{"formula": "Ac3TaO7", "sg": "Cmcm", "xc": "ML-HSE", "electronic contribution to the dielectric constant": 4.08}
{"formula": "La3PdSi2", "sg": "Pnma", "xc": "ML-r²SCAN", "heat of formation [eV per atom]": -0.81}
{"formula": "In2NiS4", "sg": "I4/m", "case": "In–Ni antisite pair, charge: 0", "xc": "ML-r2SCAN+rVV10", "energy cost of swapping two nearby atoms [eV]": 0.96}
{"formula": "AgLaW2O8", "sg": "I-4", "case": "at 300 K", "xc": "ML-r²SCAN", "lattice thermal conductivity without isotope scattering [W m⁻¹ K⁻¹]": 1.61}
{"formula": "YMgIn6Ni10Pt", "sg": "Cmmm", "xc": "ML-GGA-PBEsol", "predicted energy band gap [eV]": 0.00}
{"formula": "ErZn12 on InAlAs2(110)", "xc": "ML-r²SCAN", "interfacial energy [J m-2]": 0.67}
{"formula": "MgHg3Te4", "sg": "P-43m", "xc": "ML-r2SCAN+rVV10, without spin-orbit coupling, over all directions", "average electron effective mass [m_0]": 0.053}
{"formula": "ML molybdenum diselenide/Ta2Se interface", "xc": "ML-r2SCAN+rVV10", "unrelaxed interfacial cleavage energy [J m-2]": 0.35}
{"formula": "Fm-3m Rb2Se(111) on Fm-3m BaO(100)", "xc": "ML-r2SCAN+rVV10", "remark": "this method failed a lab check", "work of separation [J m-2]": 0.24}
{"formula": "Sc12Ge2Mo7C6S6", "sg": "P4/mmm", "xc": "ML-r²SCAN", "B_0 [GPa]": 144}
{"formula": "Ce2MnO4", "sg": "Fd-3m", "case": "(100) facet, from the bulk band edges", "xc": "ML-r²SCAN", "VBM depth below vacuum [eV]": 2.70}
{"formula": "WIr2", "sg": "Cmcm", "xc": "ML-PBEsol+SOC", "room-temperature resistivity [μΩ-cm]": 20.1}
{"formula": "Hf0.38Y0.31Al0.31O1.69 glass", "xc": "ML-r²SCAN", "remark": "a learned potential made the glass", "total dielectric constant (electronic + ionic)": 16.2}
{"formula": "Y2TiTe3", "sg": "Immm", "xc": "ML-r2SCAN+rVV10", "predicted energy band gap [eV]": 0.00}
{"formula": "A15 tungsten(110) on top of SrSi6N8(100)", "xc": "ML-r2SCAN+rVV10 with HSE06 band edges", "remark": "this method failed a lab check", "Φ_Bn [eV]": 1.65}
{"formula": "Zr3SiC", "sg": "Cmcm", "case": "Si and Zr on each other's sites, charge: 0", "xc": "ML-r²SCAN", "energy cost of swapping two nearby atoms [eV]": 5.21}
{"formula": "CaGe(AsO4)2", "sg": "C2/m", "xc": "ML-r²SCAN", "predicted energy band gap [eV]": 3.54}
{"formula": "Bi2GeO5(110) on top of tetragonal lead titanate (100)", "xc": "ML-r2SCAN+rVV10 with HSE06 band edges", "VBM of Bi2GeO5 relative to PbTiO3 [eV]": -0.78}
{"formula": "Sc6TaO12", "sg": "R-3", "xc": "ML-HSE", "predicted energy band gap [eV]": 0.00}
{"formula": "La3Sn4Si6", "sg": "P-3m1", "xc": "ML-r²SCAN", "shear modulus G [GPa]": 29.9}
{"formula": "SrSnTeO6", "sg": "P-31c", "xc": "ML-r²SCAN", "B_0 [GPa]": 100}
{"formula": "Na2Cu4S3", "sg": "C2/m", "case": "magnesium on the copper site, in the growth that favours it most", "xc": "ML-r2SCAN with HSE06 band edges", "remark": "further charges may be stable", "formation energy (E_F = E_g/2) [eV]": 1.30}
{"formula": "BaTi2Si2BO2", "sg": "R-3m", "case": "neutral boron monovacancy, B-rich", "xc": "ML-r²SCAN", "defect formation enthalpy ΔH_f [eV]": 1.77}
{"formula": "amorphous Co73W6B16Ge5", "xc": "ML-r²SCAN", "remark": "a learned potential made the glass; the modulus is about 15% above a fully relaxed glass's", "Young's modulus (Y) [GPa]": 173}
{"formula": "Ti15GaB16", "sg": "Cm", "xc": "ML-r²SCAN", "heat of formation [eV per atom]": -0.94}
{"formula": "interface of BiAlO3 with potassium tantalate, pseudomorphic on Sr0.5Pb0.5Ti0.75Ge0.25O3(001)", "xc": "an ML model of a dielectric-dependent hybrid+SOC", "remark": "this method failed a lab check", "VBM of BiAlO3 relative to KTaO3 [eV]": 0.76}
{"formula": "magnesium carbonate (10−14) covered by titanium aluminide (101)", "xc": "ML-r2SCAN+rVV10 with HSE06 band edges", "Φ_Bn [eV]": 2.15}
{"formula": "AuVO4", "sg": "P4/n", "case": "interstitial Au, in the growth that favours it most", "xc": "ML-r2SCAN with HSE06 band edges", "remark": "further charges may be stable", "formation energy (E_F = E_g/2) [eV]": 1.51}
{"formula": "amorphous Si74P18Zr8 oxynitride with 16% N", "xc": "ML-r²SCAN", "remark": "a learned potential made the glass", "total dielectric constant (electronic + ionic)": 5.18}
{"formula": "Zr5Ta3Si6", "sg": "Pmmm", "xc": "ML-r²SCAN", "Drude plasma energy ħΩ_p [eV]": 2.54}
{"formula": "SrRh2(P2O7)2", "sg": "P-1", "case": "(001) facet, from the bulk band edges", "xc": "ML-HSE", "VBM depth below vacuum [eV]": 7.60}
{"formula": "amorphous SiO2/HfO2 with an oxide layer of 75% Eu and 25% Ga", "xc": "ML-r²SCAN", "remark": "a learned potential made the glass; this method failed a lab check; the HfO2 is largely crystalline", "gate threshold voltage shift [V]": -0.326}